Rough figures, taken from calculations and perturbed at random

{"formula": "polar orthorhombic HfO2", "case": "Ta substituting for Hf as a nearest neighbour of substitutional Sc on the Hf site", "xc": "approximate HSE06", "remark": "some electrons of Sc_Hf–Ta_Hf(-6) may be the host's own; Sc_Hf–Ta_Hf(-6) may not be converged; some electrons of Sc_Hf–Ta_Hf(-8) may be the host's own; Sc_Hf–Ta_Hf(-8) may not be converged", "transition level for -6/-8 relative to the VBM [eV]": 6.1}
{"formula": "alpha-Al2O3", "sg": "R-3c", "case": "C_O-Zr_Al pair", "xc": "approximate HSE06", "charge-conserving binding energy for C_O(0) + Zr_Al(+1) → C_O–Zr_Al(+1) [eV]": 0.72}
{"formula": "4H-SiC", "case": "complex of substitutional B on the Si site and one Al atom in place of a host Si atom at nearest-neighbour separation", "xc": "approximate HSE06", "ε(-1/-2) − E_V [eV]": 1.18}